# Surrogate-model predictions for materials that may not exist (not first-principles results)

When Li3As3TeO12 (R3) is calculated with ML-DFT-r2SCAN (remark: without LO-TO splitting), the highest-frequency Γ mode without LO–TO splitting is 930 1/cm.
When Ag diffusing interstitially in Ag3Ga2P3 (Pm) (ion charge: 3, path: the easiest) is calculated with ML-r2SCAN+rVV10 on a learned potential's paths, the migration energy is 0.21 eV.
We ran ML-DFT-r2SCAN on BaTi7Zn7In9Ag16 (P4mm) and found that its shear modulus G is 35.8 GPa.
When Hf and Mo on each other's sites in HfMo (Fd-3m) (charge: 0) is calculated with ML-DFT-r2SCAN, the close anti-site pair energy is 0.61 eV.
We ran ML-DFT-r2SCAN on a largely disordered PdTi gate electrode on amorphous hafnium oxide (remark: a learned potential made the glass; this method failed a lab check) and found that its effective work function is 3.77 eV.
When a dilute Sn solute in Au (Fm-3m) is calculated with ML-DFT-r2SCAN, the enthalpy of solution from the pure element is 0.10 eV.
We ran ML-r2SCAN+U and HSE06 on Mg2NpF6 (P42/mnm) and found that its ε(0) is 6.9.
When amorphous Zr72Hf20La8 oxynitride with 35% N is calculated with ML-r2SCAN with HSE06's shift (remark: a learned potential made the glass; this method failed a lab check), the predicted optical band gap (Tauc) is 3.30 eV.
We ran ML-r2SCAN+rVV10 on Ba12Sb39Se49 glass (remark: a learned potential made the glass) and found that its density ρ is 5.34 g/cm³.
When a marcasite-type nickel diantimonide (110)/trigonal silica(10-10) stack is calculated with ML-r2SCAN+rVV10 (remark: this method failed a lab check), the W_sep is 1.46 J m⁻².
We ran ML-DFT-r2SCAN on La4Ir2Au (C2/m) and found that its plasma energy is 2.85 eV.
When Pb(111) on TiO2(101) (rutile structure) is calculated with ML-r2SCAN+rVV10 with HSE06 band edges, the φ_Bn is 0.39 eV.
When WNi4 on GaN(10-10) is calculated with ML-DFT-r2SCAN, the interface energy is 2.11 J m⁻².
When Si0.85Zr0.15OxNy glass (N/(N+O) = 0.05) is calculated with ML-r2SCAN with HSE06's shift (remark: a learned potential made the glass; this method failed a lab check), the predicted optical band gap (Tauc) is 5.50 eV.
When Pd2NiGe7 (I4/mmm) is calculated with ML-DFT-r2SCAN, the E_f is -0.02 eV/atom.
When an orthorhombic calcium sulfate (010)/rock-salt lutetium nitride (100) stack, lattice match 2 is calculated with ML-r2SCAN+rVV10 (remark: this method failed a lab check), the W_sep is 0.51 J m⁻².
We ran ML-DFT-r2SCAN on VPdCu4 (F-43m) and found that its plasma energy is 3.09 eV.
When P42/mnm MgSb2O6(001) on Fm-3m TbN(100) is calculated with ML-r2SCAN+rVV10 with HSE06 band edges (remark: 4f levels left out), the VBO (MgSb2O6 − TbN) is -2.24 eV.
When In0.375Ga0.625As0.875Sb0.125/In0.4375Al0.5625As on In0.0625Al0.9375P(001) is calculated with ML-HSE06 + SOC (remark: this method failed a lab check), the VBO (In0.375Ga0.625As0.875Sb0.125 − In0.4375Al0.5625As) is 0.55 eV.
When ScAl3Se6 (P-31c) is calculated with ML-DFT-r2SCAN, the hole mass is 1.61 m_0.
We ran ML-DFT-r2SCAN on TaGa2CoRu4 (C2221) and found that its plasma energy is 2.79 eV.
When Ba2SiO4 (Fmm2) is calculated with ML-DFT-r2SCAN, the ε(0) is 15.4.
When Mg4Nb2O9 (P-4m2) is calculated with ML-DFT-r2SCAN, the α_V/3 at 300 K is 7.7 ×10⁻⁶ K⁻¹.
When the (102) surface of CuAlTe2 (I-42d) is calculated with an ML model of the study of adsorption in HSE06+D4 (starting from r2SCAN's structures), the E_ads(O) from HSE06+D4 is 0.54 eV.
We ran ML-r2SCAN+rVV10 with HSE06 band edges on indium(101) on top of strontium oxide (110) and found that its φ_Bn is 1.22 eV.
When Ge30Sb9Se46Si9Te6 glass is calculated with ML-r2SCAN+D3 (remark: a learned potential made the glass), the predicted energy gap excluding band tails is 1.46 eV.
We ran ML-DFT-r2SCAN on Li2Ca2Mg2SiTe3 (Pm) and found that its bulk elastic modulus is 37.8 GPa.
When the Au3In–F-terminated diamond(111) interface is calculated with ML-r2SCAN with HSE06 band edges (remark: this method failed a lab check), the φ_Bn is 0.91 eV.
We ran ML-r2SCAN+rVV10 on Nb0.77Ti0.13Ta0.1O2.435 glass (remark: a learned potential made the glass) and found that its density ρ is 4.47 g/cm³.
When a tetragonal zinc silicon arsenide (110)/cubic SrMg(111) stack is calculated with ML-r2SCAN+rVV10 (remark: this method failed a lab check), the W_sep is 1.62 J m⁻².
When HfO2-Ta2O5-SiO2 glass (29 mol% Ta2O5 and 11.6 mol% SiO2, balance HfO2) is calculated with ML-r2SCAN+rVV10 (remark: a learned potential made the glass), the elastic modulus is 110 GPa.
We ran ML-HSE06 + SOC on gallium arsenide/Ga0.375Al0.625Sb, strained to In0.17Ga0.83As (110) (remark: this method failed a lab check) and found that its CBO (Al0.625Ga0.375Sb − GaAs) is 0.15 eV.